Machine-learning estimates for real and hypothetical materials

Calculations on the SiGe (28.125% Ge)–Hg0.125Zn0.5625Cd0.1875Mg0.125Se heterointerface (substrate: Si0.5Ge0.5(001)) with ML-HSE06 + SOC (remark: this method failed a lab check) yield a conduction band offset (Hg0.125Zn0.5625Cd0.1875Mg0.125Se relative to Si0.71875Ge0.28125) of -0.02 eV. With ML-HSE06 + SOC, we obtain for the InAlP (81.25% In)–InAlAs (43.75% In) heterointerface (substrate: Al0.6875Ga0.3125Sb(001)) (remark: this method failed a lab check) a conduction band offset (In0.4375Al0.5625As relative to In0.8125Al0.1875P) of 0.06 eV. Calculations on Zn0.875Mg0.125S0.6875Se0.25Te0.0625/InAs0.4375P0.5625 on GaSb(001) with ML-HSE06 + SOC (remark: this method failed a lab check) yield a conduction band offset (InAs0.4375P0.5625 relative to Zn0.875Mg0.125S0.6875Se0.25Te0.0625) of -0.48 eV. With ML-HSE06 + SOC, we obtain for the ZnCdSe (31.25% Zn)–ZnMgTe (68.75% Zn) heterointerface (substrate: InAs(110)) (remark: this method failed a lab check) a conduction band offset (Zn0.6875Mg0.3125Te relative to Zn0.3125Cd0.6875Se) of 1.42 eV. Calculations on the gallium arsenide–SiGe (37.5% Ge) heterointerface (substrate: AlAs0.375P0.625(110)) with ML-HSE06 + SOC (remark: this method failed a lab check) yield a conduction band offset (Si0.625Ge0.375 relative to GaAs) of -0.29 eV. With ML-HSE06 + SOC, we obtain for the InGaP (50% In)–AlAsP (31.25% P) heterointerface (substrate: GaAs(001)) (remark: this method failed a lab check) a conduction band offset (AlAs0.6875P0.3125 relative to In0.5Ga0.5P) of -0.19 eV. Calculations on In0.875Al0.125As/GaAs0.5625Sb0.4375 on GaAs(001) with ML-HSE06 + SOC (remark: this method failed a lab check) yield a conduction band offset (GaAs0.5625Sb0.4375 relative to In0.875Al0.125As) of 0.58 eV. With ML-HSE06 + SOC, we obtain for the ZnCdSe (87.5% Zn)–aluminum arsenide heterointerface (substrate: GaP(110)) (remark: this method failed a lab check) a conduction band offset (AlAs relative to Zn0.875Cd0.125Se) of -0.19 eV. Calculations on the germanium–Al0.6875Ga0.3125P0.8125Sb0.1875 heterointerface (substrate: GaAs(001)) with ML-HSE06 + SOC (remark: this method failed a lab check) yield a conduction band offset (Al0.6875Ga0.3125P0.8125Sb0.1875 relative to Ge) of -0.14 eV. Calculations on the In0.25Al0.25Ga0.5P–In0.125Al0.5Ga0.375As heterointerface (substrate: GaP(001)) with ML-HSE06 + SOC (remark: this method failed a lab check) yield a conduction band offset (In0.125Al0.5Ga0.375As relative to In0.25Al0.25Ga0.5P) of -0.06 eV. With ML-HSE06 + SOC, we obtain for the In0.9375Al0.0625As0.75Sb0.25–AlGaSb (50% Al) heterointerface (substrate: InAs(110)) (remark: this method failed a lab check) a conduction band offset (Al0.5Ga0.5Sb relative to In0.9375Al0.0625As0.75Sb0.25) of 1.09 eV. Calculations on the Al0.6875Ga0.3125As0.25P0.625Sb0.125–AlGaAs (81.25% Al) heterointerface (substrate: Al0.75Ga0.25As(110)) with ML-HSE06 + SOC (remark: this method failed a lab check) yield a conduction band offset (Al0.8125Ga0.1875As relative to Al0.6875Ga0.3125As0.25P0.625Sb0.125) of 0.13 eV. Calculations on the GaAsSb (50% Sb)–Hg0.1875Zn0.8125Se0.625Te0.375 heterointerface (substrate: InP(001)) with ML-HSE06 + SOC (remark: this method failed a lab check) yield a conduction band offset (Hg0.1875Zn0.8125Se0.625Te0.375 relative to GaAs0.5Sb0.5) of -0.05 eV. Calculations on the ZnMgS (6.25% Zn)–In0.25Al0.75As0.125Sb0.875 heterointerface (substrate: InAs0.125P0.875(110)) with ML-HSE06 + SOC (remark: this method failed a lab check) yield a conduction band offset (In0.25Al0.75As0.125Sb0.875 relative to Zn0.0625Mg0.9375S) of 0.05 eV. Calculations on the InAlP (12.5% In)–GaAsSb (50% Sb) heterointerface (substrate: InP(110)) with ML-HSE06 + SOC (remark: this method failed a lab check) yield a conduction band offset (GaAs0.5Sb0.5 relative to In0.125Al0.875P) of 0.12 eV. With ML-HSE06 + SOC, we obtain for the InAlAs (43.75% In)–In0.75Al0.25As0.25P0.75 heterointerface (substrate: InP(001)) (remark: this method failed a lab check) a conduction band offset (In0.75Al0.25As0.25P0.75 relative to In0.4375Al0.5625As) of -0.10 eV. With ML-HSE06 + SOC, we obtain for the ZnCdSe (6.25% Zn)–gallium arsenide heterointerface (substrate: GaAs(001)) (remark: this method failed a lab check) a conduction band offset (GaAs relative to Zn0.0625Cd0.9375Se) of 0.58 eV. With ML-HSE06 + SOC, we obtain for the InGaAs (43.75% In)–gallium arsenide heterointerface (substrate: ZnSe(001)) (remark: this method failed a lab check) a conduction band offset (GaAs relative to In0.4375Ga0.5625As) of 0.35 eV. With ML-HSE06 + SOC, we obtain for Al0.8125Ga0.1875As0.9375P0.0625/Al0.5In0.5As on GaAs(110) (remark: this method failed a lab check) a conduction band offset (Al0.5In0.5As relative to Al0.8125Ga0.1875As0.9375P0.0625) of -0.16 eV. Calculations on the In0.5625Al0.3125Ga0.125As–InAlAs (62.5% In) heterointerface (substrate: GaAs0.25Sb0.75(110)) with ML-HSE06 + SOC (remark: this method failed a lab check) yield a conduction band offset (In0.625Al0.375As relative to In0.5625Al0.3125Ga0.125As) of 0.11 eV. With ML-HSE06 + SOC, we obtain for the InGaAs (25% In)–InGaAs (75% In) heterointerface (substrate: GaSb(001)) (remark: this method failed a lab check) a conduction band offset (In0.75Ga0.25As relative to In0.25Ga0.75As) of -0.08 eV. With ML-HSE06 + SOC, we obtain for AlN/Mg0.125Cd0.125Zn0.75O on In0.1875Ga0.8125N(10−10) (remark: this method failed a lab check) a conduction band offset (Mg0.125Cd0.125Zn0.75O relative to AlN) of -1.52 eV. With ML-HSE06 + SOC, we obtain for the InGaAs (68.75% In)–InAlP (68.75% In) heterointerface (substrate: GaAs(001)) (remark: this method failed a lab check) a conduction band offset (In0.6875Al0.3125P relative to In0.6875Ga0.3125As) of 0.81 eV. Calculations on the AlGaAs (62.5% Al)–InAlSb (18.75% In) heterointerface (substrate: InAs(001)) with ML-HSE06 + SOC (remark: this method failed a lab check) yield a conduction band offset (In0.1875Al0.8125Sb relative to Al0.625Ga0.375As) of 0.63 eV. With ML-HSE06 + SOC, we obtain for the silicon–GaAsP (56.25% P) heterointerface (substrate: GaP(001)) (remark: this method failed a lab check) a conduction band offset (GaAs0.4375P0.5625 relative to Si) of 0.59 eV. Calculations on the InAlAs (62.5% In)–zinc telluride heterointerface (substrate: GaAs(110)) with ML-HSE06 + SOC (remark: this method failed a lab check) yield a conduction band offset (ZnTe relative to In0.625Al0.375As) of 0.59 eV. With ML-HSE06 + SOC, we obtain for the zinc selenide–aluminum arsenide heterointerface (substrate: GaAs(001)) (remark: this method failed a lab check) a conduction band offset (AlAs relative to ZnSe) of 0.13 eV. With ML-HSE06 + SOC, we obtain for In0.8125Ga0.1875As0.875Sb0.125/AlP0.125Sb0.875 on InP(001) (remark: this method failed a lab check) a conduction band offset (AlP0.125Sb0.875 relative to In0.8125Ga0.1875As0.875Sb0.125) of 0.97 eV. Calculations on the Al0.125Ga0.875As0.8125P0.1875–SiGe (62.5% Ge) heterointerface (substrate: Si(001)) with ML-HSE06 + SOC (remark: this method failed a lab check) yield a conduction band offset (Si0.375Ge0.625 relative to Al0.125Ga0.875As0.8125P0.1875) of -0.19 eV. Calculations on the Zn0.4375Cd0.1875Mg0.375Se0.5625Te0.4375–GaAsSb (93.75% Sb) heterointerface (substrate: InP(110)) with ML-HSE06 + SOC (remark: this method failed a lab check) yield a conduction band offset (GaAs0.0625Sb0.9375 relative to Zn0.4375Cd0.1875Mg0.375Se0.5625Te0.4375) of -0.06 eV. Calculations on the zinc selenide–GaAs0.1875P0.375Sb0.4375 heterointerface (substrate: Ge(110)) with ML-HSE06 + SOC (remark: this method failed a lab check) yield a conduction band offset (GaAs0.1875P0.375Sb0.4375 relative to ZnSe) of 0.11 eV. Calculations on the InGaP (50% In)–AlAsP (68.75% P) heterointerface (substrate: In0.25Ga0.75As(110)) with ML-HSE06 + SOC (remark: this method failed a lab check) yield a conduction band offset (AlAs0.3125P0.6875 relative to In0.5Ga0.5P) of -0.06 eV.